Surrogate-model predictions

SiGe, ordered as zinc blende (the real alloy is random), one Cu atom in an interstitial position with an extra Ge atom between lattice sites as its nearest neighbour / ML-estimated HSE06 / energy gain upon Cu_i(-1) + Ge_i(0) → Cu_i–Ge_i(-1) 0.82 eV
α-Al2O3, nearest-neighbour pair of Y substituting for Al and one Fe atom in place of a host Al atom / ML-estimated HSE06 / pair binding energy at total charge -1 0.23 eV
rock-salt MgO, nearest-neighbour configuration of an extra Mn atom between lattice sites and interstitial Cu / ML-predicted HSE06 / binding energy (positive if they attract) (Cu_i(+2) + Mn_i(+3) → Cu_i–Mn_i(+5)) -1.6 eV
4H-SiC (P63mc), single Sc atom replacing Si as a nearest neighbour of K at an interstitial site / ML-predicted HSE06 / energy lowering upon pairing, Sc_Si(0) + K_i(+1) → Sc_Si–K_i(+1) 0.49 eV
alpha-GaN, F_N-Ga_i pair / estimated HSE06 / neutral complex dissociation energy 1.93 eV
monoclinic HfO2, Be_i-O_i pair / surrogate HSE06 / energy released by the reaction Be_i(0) + O_i(-2) → Be_i–O_i(-2) 0.43 eV
cubic diamond (C), Ca_C-Si_C pair / ML-estimated HSE06 / binding energy (positive if they attract) (Ca_C(0) + Si_C(0) → Ca_C–Si_C(0)) 2.06 eV
diamond-cubic Ge (Fd-3m), palladium at a germanium site next to a vacant germanium site / surrogate HSE06 / neutral binding energy 1.5 eV
monoclinic ZrO2 (P21/c), one Fe atom in place of a host Zr atom with the F_i defect as its nearest neighbour / ML-HSE06 / binding energy (positive if they attract) (Fe_Zr(-1) + F_i(-1) → Fe_Zr–F_i(-2)) -0.06 eV
β-Ga2O3, nearest-neighbour configuration of the Mo_Ga substitutional defect and one Hf atom in place of a host Ga atom / ML-predicted HSE06 / binding energy (positive if they attract) (Fermi level at the conduction band's bottom) 0.07 eV
B3 AlAs, one Ti atom in place of a host Al atom in the first coordination shell of an extra Co atom between lattice sites / ML-estimated HSE06 / binding energy (positive if they attract) (Ti_Al(0) + Co_i(+1) → Ti_Al–Co_i(+1)) 0.25 eV